Calculated results with some random noise added

Compound  Space group  System  Theory  Remark  Result
o-HfO2  Pca21  vacancy of Hf next to interstitial H  approximate HSE06  the host may rearrange around v_Hf–H_i(+2); a lower state of v_Hf–H_i(+2) may be missing; the host may rearrange around v_Hf–H_i(+1)  +2/+1 level relative to the VBM 1.04 eV
HfZrO4  Pc  substitutional carbon on the oxygen sublattice next to substitutional lanthanum on the zirconium sublattice, an ordered alloy  approximate HSE06  -  binding energy associated with C_O(0) + La_Zr(-1) → C_O–La_Zr(-1) 0.47 eV